Learned estimates of DFT results for materials that may not exist (not simulated directly):

ML-r2SCAN predicts that amorphous Si93Sc7 oxynitride with 33% N (remark: a learned potential made the glass) has a predicted Eg (with band tails) of 3.3 eV.
ML-r2SCAN+rVV10 gives P21/c MoO2(10-1) on I41md NbAs(001) (remark: this method failed a lab check) a work of separation of 3.4 J m⁻².
ML-r2SCAN predicts that Sr10In6Ni15Au9 [P1] has a plasma frequency of 2.2 eV.
ML-r2SCAN+rVV10 with HSE06 band edges gives single-layer WSSe (S side down) in contact with Ti2CCl2 (remark: this method failed a lab check) a φBn of 0.7 eV.
ML-HSE06 with spin–orbit coupling gives the Al0.4375Ga0.5625As/germanium heterojunction, pseudomorphic on InP(110) (remark: this method failed a lab check) a VBO (Al0.4375Ga0.5625As − Ge) of -0.8 eV.
ML-r2SCAN+rVV10 gives FeBr2 in bilayer form (remark: this method failed a lab check) a work of separation of 0.21 J m⁻².
ML-r2SCAN with HSE06 band edges predicts that Pd2As/zinc oxide (0001) (remark: this method failed a lab check) has a φBn of 0.0 eV.
ML-RPBE gives a (100) slab of cubic lead monoxide (PbO) [Fm-3m] an energy of adsorption of CO (GGA-RPBE) of -0.1 eV.